Machine-learning estimates, not calculations

At the ML-HSE06 level, a complex of substitutional Fe on the Hf sublattice and a Re_Hf substitution in HfZrO4 [Pc] (an ordered alloy) shows an energy released by the reaction Fe_Hf(-2) + Re_Hf(-3) → Fe_Hf–Re_Hf(-5) of -0.55 eV. According to estimated HSE06, substitutional La on the Al sublattice next to Li replacing an Al atom in wurtzite AlN [P63mc] has a binding energy, neutral complex from neutral partners of 0.86 eV.